rhombohedral Ge$_{3}$B$_{6}$Sb$_{3}$Se (#166) | ML-r2SCAN meta-GGA | electron Frohlich coupling 0.0349
Ba3SmIrO6 (R-3c) | ML-r2SCAN meta-GGA | electron Frohlich coupling 3.24
monoclinic MoBeY$_{4}$N$_{4}$O$_{3}$ (#12) | ML-r2SCAN meta-GGA | electron Frohlich coupling 1.79
monoclinic NbInZn$_{2}$O$_{6}$ (#14) | ML-r2SCAN meta-GGA | electron Frohlich coupling 2.14